LiTlReF6 [P-1] by ML-r²SCAN+rVV10 => electron mass (along c) 14.1 m_e